| crystal | symmetry | method | result |
|---|---|---|---|
| Er5NiPb3 | P63/mcm | ML-r²SCAN | K0 68 GPa |
| hexagonal KSnBr₃ | P6₃cm | ML-r2SCAN+U | hole mass 1.5 m₀ |